## TiSi2/H-terminated diamond (111) interface
ML-r2SCAN meta-GGA results
interface energy: 0.70 J/m²

## (10-10)-oriented TaB6 surface [P63/mmc]
an ML model of the study of adsorption in HSE06+D4 (starting from r2SCAN's structures) results
adsorption energy of H by HSE06+D4: -1.21 eV

## HfSi3 on top of a-Al2O3
ML-r2SCAN meta-GGA results
remark: a learned potential made the glass; this method failed a lab check
effective work function: 4.10 eV

## Ti12Zn5Sn5Mo2 [Amm2]
ML-r2SCAN meta-GGA results
estimated band gap: 0.00 eV

## Ti (0001) deposited on SnO (001)
ML-r2SCAN+rVV10 with HSE06 band edges results
electron barrier: -0.19 eV

## HgCdTe2 (100) (P-4m2) [zincblende (110)]/BaAgSb (10-12) (P63/mmc) stack
ML-r2SCAN+rVV10 with HSE06 band edges results
valence offset (film less substrate): -0.92 eV

## WN (10-10) (P-6m2) on an AgSbF6 (100) (Ia-3) substrate
ML-r2SCAN+rVV10 results
remark: this method failed a lab check
work of separation: 0.55 J/m²

## (102)-oriented AgScTe2 surface [I-42d], from the bulk band edges
ML-r2SCAN+rVV10 results
ionization energy: 5.70 eV

## (221)-oriented Mn2CuZn surface [Fm-3m]
ML-r2SCAN meta-GGA results
work function: 4.08 eV

## IrNi2Si [P63/mmc]
ML-r2SCAN meta-GGA results
bulk modulus: 254 GPa

## glassy Al19.8Si7.8Ta7.8O64.7
ML-r2SCAN meta-GGA results
remark: a learned potential made the glass
formation energy: -3.03 eV/atom

## interface of Hg0.5Zn0.5S0.375Se0.625 with In0.6875Ga0.3125P0.6875Sb0.3125 on InP(001)
ML-HSE06+SOC results
remark: this method failed a lab check
electron barrier from the first layer into the second: 0.55 eV